Surrogate-model predictions

crystal & functional & work of interfacial separation [J m⁻²] \\
\hline
rhombohedral SnSb$_{2}$Te$_{4}$(0001) on cubic MgS(100) & ML-estimated r2SCAN+rVV10 & 0.3 \\